crystal & space group & case & theory & remark & result \\
\hline
Li$_5$MgSbSe$_2$ & No. 44 & Se on the Sb site (Se$_{\mathrm{Sb}}$) & ML-DD-RSH-CAM & further charges may be stable & donor level (1+/0) above E$_v$ 2.3 eV \\
In in Al at 500 K & - & - & ML-r²SCAN & - & segregation free energy at grain boundaries (ΔF$_{seg}$) -0.5 eV \\
AlN(0001)B/Ca$_2$GeO$_4$(010) interface, fit 2 & - & - & ML-r2SCAN+rVV10 & this method failed a lab check & separation work 2.4 J m-2 \\
ZrN/AlGaSb$_2$(110) interface & - & - & ML-r²SCAN & - & specific interface energy γ$_i$ 1.4 J m-2 \\
amorphous Hf46Si32Zr22 oxide & - & - & ML-r2SCAN+rVV10 & a learned potential made the glass & ρ 6.2 g/cm3 \\
melt-quenched amorphous 85.1SiO$_2$-10.9Ta$_2$O$_5$-4La$_2$O$_3$ (mol%) & - & - & an ML model of a learned potential & - & ρ 3.4 g/cm3 \\
melt-quenched amorphous As$_{18}$Te$_{15}$Ge$_9$Se$_{58}$ & - & - & an ML model of a learned potential & - & ρ 4.4 g/cm3 \\
BaTc$_2$B$_2$ & No. 139 & - & ML-GGA-PBEsol & - & shear modulus 40 GPa \\